Surrogate-model predictions

estimated HSE06 predicts that a nearest-neighbor pair of a vacant oxygen site and a W_Hf substitution in HfO2 [Pca21] (remark: shallow levels aren't counted) has a thermodynamic charge transition level (0/-1) from the valence band of 4.55 eV.